rhombohedral AcAgO2 (space group R-3m) / ML-DFT-r2SCAN / hydrostatic bulk modulus: 84 GPa
SrFeRuO6 (space group Pna21) / ML-r²SCAN+U / Young's modulus: 125 GPa
trigonal Ra2Ca5Ge2Se9 (space group P-3m1) / ML-r²SCAN+rVV10 and r²SCAN / total infrared intensity: 5826 km/mol
tetragonal SrGaAlTe4 (space group I-4) / ML-r²SCAN+rVV10 / transverse sound speed: 1.54 km/s